Output of a DFT surrogate for real and hypothetical materials

compound  symmetry  system  functional  remark  result
mullite-type Bi2Fe4O9  -  -  ML-DFT (r2SCAN)  -  high-frequency dielectric constant 5.44
hexagonal Ba3Li3Sc3PtS11  P6_3mc  phosphorus incorporated on the sulfur sublattice  ML-r²SCAN with HSE06 band edges  further charges may be stable  (-1/0) level relative to the valence band maximum 1.08 eV
La2Zn2CdGa2O9  Pbca  (001) surface, from the bulk band edges  ML-hybrid DFT (HSE06)  -  VBM depth below vacuum 6.53 eV
orthorhombic SrMgHfTe4  Ama2  -  ML-GW (G₀W₀@r²SCAN)  -  predicted bandgap energy 2.09 eV
solid solution of thallium in silver at a temperature of 800 K  -  -  ML-DFT (r2SCAN)  -  intergranular segregation free energy -0.23 eV
tetragonal SrLa6Mg2Co2Cu  I-4m2  -  ML-DFT (r2SCAN)  -  compression modulus 31.3 GPa
Si0.7Y0.3OxNy glass (N/(N+O) = 0.18)  -  -  ML-r²SCAN+rVV10  a learned potential made the glass  elastic modulus 102 GPa
a-B0.8Ta0.2O1.7/SiGe3  -  -  ML-r²SCAN with hybrid band edges  a learned potential made the glass; this method failed a lab check  CBO (B0.8Ta0.2O1.7 minus SiGe3) 2.30 eV